Neural-network predictions for real and hypothetical materials:

* amorphous SiO2/HfO2 with an oxide layer of 75% Al and 25% Pr: ML-DFT-r2SCAN (remark: a learned potential made the glass; this method failed a lab check; the HfO2 is largely crystalline) V_t shift -0.14 V
* GePBr (2L): ML-r2SCAN+rVV10 (remark: this method failed a lab check) separation work 0.22 J m-2
* In0.9375Ga0.0625As/In0.0625Al0.8125Ga0.125Sb heterojunction, strained to GaSb (001): ML-HSE06 with spin–orbit coupling (remark: this method failed a lab check) valence band offset E_v(In0.9375Ga0.0625As) − E_v(In0.0625Al0.8125Ga0.125Sb) -0.3 eV
* Au (001)/NbB (111): ML-r2SCAN+rVV10 (remark: this method failed a lab check) work of interfacial separation per unit area 3.1 J m-2